# Output of a DFT surrogate for real and hypothetical materials

We ran ML-HSE06+SOC on GaSb/In0.25Al0.375Ga0.375Sb on Al0.625Ga0.375Sb(001) (remark: this method failed a lab check) and found that its valence band discontinuity ΔE_v (positive if higher in GaSb) is 0.1 eV.